Estimates, from a fitted model

# ML-estimated band gap energy [electronvolts]; ML-estimated hardness [HV]; ML-estimated bulk modulus [GPa]
Ca₃AsO: 1.84 576 68
Rb₃P [#194]: 0.88 63 14.0
InTeRh: 0.50 453 99
Bi₁.₉Sb₀.₁Te₃ [#166]: 0.18 98 35.2
LiEuErSe₃: 1.98 212 45.9
C₄H₃O₄Cl₀.₀₄Br₀.₉₆: 3.58 161 11.5
Cs0.5K0.5ErSe2: 3.05 173 40.4
BaS₆Sb₃: 1.85 108 27.1
ZnSiAg₂Te₃.₂Se₀.₈: 1.61 214 44.5
Sn2SbO2I3: 1.74 125 22.8
Tl15ZnRh3Se13: 0.78 80 27.4
La6Nd5Al3TiO23: 4.33 835 134
K₂Cd₀.₅Mg₀.₅P₂O₇: 5.88 373 57
Zn₀.₄Cd₀.₆Sb: 0.48 203 48.6
SrCu2SiSe4: 2.44 288 55
Al₆ZnIn₃GeP₁₁: 2.14 693 79
Sr₂NdNbO₆: 3.88 684 131
Cs3P: 1.05 65 13.6
Tb₄InSbS₉: 2.06 349 66
Bi₀.₁₃Sb₁.₈₇Se₂.₇₃S₀.₂₇: 1.10 85 31.6
CsNa3GaAsSe5: 2.17 150 20.3
BaCu₂Ge₀.₁₁Sn₀.₈₉Se₄: 1.61 220 43.7
BiSH: 1.09 102 27.6
Mg₀.₈₉Zn₀.₁₁O: 6.70 936 160